Surrogate-model predictions

The C–Li complex (C$_{i}$–Li$_{i}$) in hafnium oxide (Pca2$_1$, orthorhombic) was studied in ML-estimated HSE06 (remark: shallow levels aren't counted), where its charge-state transition level (+1/-1) referenced to the VBM equals 3.5 eV.